{"compound": "Rb4Te3P4H4S9", "space_group": "P-1, no. 2", "method": "ML-HSE06", "formation energy per atom [eV/atom]": -0.55}
{"compound": "Y5CuTe4", "space_group": "C2/m, no. 12", "method": "ML-r2SCAN+rVV10", "formation energy per atom [eV/atom]": -1.30}
{"compound": "Sr2EuCu2NbO8", "space_group": "P1", "method": "ML-HSE06", "high-frequency dielectric constant": 4.65}
{"compound": "manganese in palladium at 600 K", "method": "ML-r2SCAN", "intergranular segregation free energy [eV]": -0.01}
{"compound": "SrCaBeAc2N4", "space_group": "P2/m, no. 10", "method": "ML-HSE06", "high-frequency dielectric constant": 6.13}
{"compound": "Li5Tl4Ag4Mg2In5S20", "space_group": "I-4, no. 82", "method": "ML-r2SCAN+rVV10", "B0 [GPa]": 48.7}
{"compound": "LaMg2InS4", "space_group": "I-42m, no. 121", "system": "lanthanum on the magnesium site (La_Mg)", "method": "ML-DD-RSH-CAM", "remark": "further charges may be stable", "acceptor ionization energy (0/−) [eV]": 1.96}
{"compound": "WGe(201)", "space_group": "P2_13, no. 198", "method": "ML-r2SCAN", "surface energy [J m⁻²]": 1.89}
{"compound": "BaSi2O5", "space_group": "Cmce, no. 64", "system": "potassium incorporated on the barium sublattice (K_Ba)", "method": "ML-HSE06", "remark": "further charges may be stable", "acceptor ionization energy (0/−) [eV]": 0.62}
{"compound": "KAu(IO3)4", "space_group": "C2", "system": "O migration by the vacancy mechanism, charge: -2, path: the easiest", "method": "ML-r2SCAN on a learned potential's paths", "migration energy barrier [eV]": 0.77}
{"compound": "NiAl (110) on top of BaWO4 (001)", "method": "ML-r2SCAN+rVV10 with HSE06 band edges", "Schottky barrier to the conduction band [eV]": 1.81}
{"compound": "Ti(SO4)(OH)2", "space_group": "P21/c", "system": "at 300 K", "method": "ML-r2SCAN", "κL (isotopically pure) [W/(m·K)]": 2.12}
{"compound": "Ra4SrF10", "space_group": "I4/m, no. 87", "method": "ML-r2SCAN", "high-frequency dielectric constant": 2.32}
{"compound": "Al31VO48(10-11)", "space_group": "R3, no. 146", "method": "ML-r2SCAN", "surface energy [J m⁻²]": 1.95}
{"compound": "K3IrO4", "space_group": "I4/mmm, no. 139", "method": "an ML model of a calculation of effective masses (r2SCAN on HSE06's structure, without spin-orbit coupling)", "average hole effective mass [mₑ]": 9.2}
{"compound": "Ga0.6875In0.3125As/In0.5Al0.3125Ga0.1875As0.8125P0.1875, strained to AlP (001)", "method": "ML-HSE06+SOC", "remark": "this method failed a lab check", "ΔEv (In0.3125Ga0.6875As relative to In0.5Al0.3125Ga0.1875As0.8125P0.1875) [eV]": 0.25}
{"compound": "a-Si12.6Al12.2Mg9Sc5.5O60.7", "method": "ML-HSE06", "remark": "a learned potential made the glass", "predicted Eg including tail states [eV]": 5.48}
{"compound": "Mn2RhW17", "space_group": "P4/mmm", "method": "ML-PBEsol+SOC", "ρ(300 K) [μΩ cm]": 17.6}
{"compound": "amorphous cobalt-silicon-phosphorus alloy (79 at.% Co, 8 at.% Si and 13 at.% P)", "method": "ML-r2SCAN", "remark": "a learned potential made the glass; the modulus is about 15% above a fully relaxed glass's", "tensile modulus [GPa]": 166}
{"compound": "AgMg2GaTe4", "space_group": "I-42m, no. 121", "method": "ML-G0W0 with spin-orbit coupling", "predicted energy gap [eV]": 2.38}
{"compound": "Y6MnAl2", "space_group": "P-62m, no. 189", "method": "ML-r2SCAN", "intraband plasma frequency [eV]": 2.03}
{"compound": "Sr8Sc15AlO32", "space_group": "R-3m", "method": "ML-PBE0", "static εr": 14.7}
{"compound": "AcBiCu2O2Se2", "space_group": "P4mm", "system": "Cu vacancy, in the growth that favours it most", "method": "ML-r2SCAN with HSE06 band edges", "remark": "further charges may be stable", "defect formation energy at mid-gap [eV]": 0.08}
{"compound": "NaTi4In2", "space_group": "I4/mmm", "system": "(116) surface", "method": "ML-r2SCAN", "work function φ [eV]": 3.64}
{"compound": "amorphous Ge28Se35S37", "method": "an ML model of a learned potential", "dens. [g/cm³]": 3.10}
{"compound": "BaTi2O5", "space_group": "I4_1md, no. 109", "method": "ML-HSE06, on the structure from r2SCAN", "high-frequency dielectric constant (HSE06)": 4.66}
{"compound": "ordered Ba1.5Ca0.5Si0.75Sn0.25O4", "space_group": "C2, no. 5", "method": "ML-HSE06", "predicted energy gap [eV]": 5.74}
{"compound": "Ti2Ga on Si(110)", "method": "ML-r2SCAN with HSE06 band edges", "remark": "this method failed a lab check", "Schottky barrier to the conduction band [eV]": 0.31}
{"compound": "Mg4SnAs4(130)", "space_group": "Cmcm, no. 63", "method": "an ML model of the study of adsorption in HSE06+D4 (starting from r2SCAN+rVV10's structures)", "HSE06+D4 adsorption energy of sulfur [eV]": -0.80}
{"compound": "a-Al23.7Sc13Si2.8O60.6", "method": "ML-r2SCAN", "remark": "a learned potential made the glass", "predicted Eg including tail states [eV]": 4.20}
{"compound": "La5Y3Sb8", "space_group": "R-3m", "method": "ML-r2SCAN+rVV10", "G [GPa]": 35.4}
{"compound": "Sc2CoMnO6", "space_group": "R-3, no. 148", "method": "ML-HSE06", "high-frequency dielectric constant": 5.58}